Surrogate-model predictions for possibly hypothetical materials

ML-r2SCAN run on Sr2Zn2In3 (Cmcm) finished: Im ε_inter at ħω = 1.25 eV = 21.4
ML-r2SCAN run on MgPd2P (P4/mmm) finished: Im ε_inter at ħω = 1.25 eV = 17.4
ML-r2SCAN run on Tm2MgZr2ZnPt2 (R3m) finished: Im ε_inter at ħω = 1.25 eV = 27.9
ML-r2SCAN run on Y2RhAg3 (Fmmm) finished: Im ε_inter at ħω = 1.25 eV = 22.0
ML-r2SCAN run on Bi6P3TeO2 (C2/m) finished: Im ε_inter at ħω = 1.25 eV = 15.0
ML-r2SCAN run on Ti4Cu8In3Al (Pm-3m) finished: Im ε_inter at ħω = 1.25 eV = 24.0
ML-r2SCAN+rVV10 run on Nd8SiTe3Se3 (R-3m) finished: Im ε_inter at ħω = 1.25 eV = 11.6
ML-r2SCAN run on La2YMg5Ag3N6 (Pmm2) finished: Im ε_inter at ħω = 1.25 eV = 4.70
ML-r2SCAN run on La2Zn3Si6 (Cmcm) finished: Im ε_inter at ħω = 1.25 eV = 23.0
ML-r2SCAN run on LaIn2Au (R-3m) finished: Im ε_inter at ħω = 1.25 eV = 34.2
ML-r2SCAN run on Pd7CuSb2 (I4/mmm) finished: Im ε_inter at ħω = 1.25 eV = 24.1
ML-r2SCAN run on ErIr2Si2 (I4/mmm) finished: Im ε_inter at ħω = 1.25 eV = 20.6
ML-r2SCAN run on Ca2PtSi (P21/m) finished: Im ε_inter at ħω = 1.25 eV = 19.0
ML-r2SCAN run on HfV5Mn4 (P-3m1) finished: Im ε_inter at ħω = 1.25 eV = 30.8
ML-r2SCAN run on Y3InAs4 (Cmmm) finished: Im ε_inter at ħω = 1.25 eV = 10.9
ML-r2SCAN run on LaY4Al2 (P4_2/mnm) finished: Im ε_inter at ħω = 1.25 eV = 30.2
ML-r2SCAN run on Ho2Co2Sn (Immm) finished: Im ε_inter at ħω = 1.25 eV = 27.2
ML-r2SCAN run on Y3Ag2Al7 (F-43m) finished: Im ε_inter at ħω = 1.25 eV = 29.6
ML-r2SCAN run on Zr2SnPd9C7 (P6_3/mmc) finished: Im ε_inter at ħω = 1.25 eV = 25.4
ML-r2SCAN run on Co2RhAl8 (Immm) finished: Im ε_inter at ħω = 1.25 eV = 22.4
ML-r2SCAN run on NbGe6 (I222) finished: Im ε_inter at ħω = 1.25 eV = 32.9
ML-r2SCAN run on ScIrGaAl4 (P4/mmm) finished: Im ε_inter at ħω = 1.25 eV = 19.9
ML-r2SCAN+rVV10 run on In3Al2Bi2 (C2/m) finished: Im ε_inter at ħω = 1.25 eV = 50.9
ML-r2SCAN run on Au4PdAl5 (P4/mmm) finished: Im ε_inter at ħω = 1.25 eV = 27.6
ML-r2SCAN run on Ba2MgMn2In3Pt2 (P4mm) finished: Im ε_inter at ħω = 1.25 eV = 27.6
ML-r2SCAN run on AlNb2B6 (P6/mmm) finished: Im ε_inter at ħω = 1.25 eV = 25.5
ML-r2SCAN run on HfPb2 (Fddd) finished: Im ε_inter at ħω = 1.25 eV = 33.4
ML-r2SCAN run on Li5ZnN4 (P4/m) finished: Im ε_inter at ħω = 1.25 eV = 3.25
ML-r2SCAN+rVV10 run on Sc6SbAs5 (C2/m) finished: Im ε_inter at ħω = 1.25 eV = 14.4
ML-r2SCAN+rVV10 run on SnFe2Te6 (C2/m) finished: Im ε_inter at ħω = 1.25 eV = 22.8
ML-r2SCAN run on Co6CuGa2 (Immm) finished: Im ε_inter at ħω = 1.25 eV = 30.4
ML-r2SCAN run on LaNi2Cu10 (Fmmm) finished: Im ε_inter at ħω = 1.25 eV = 32.1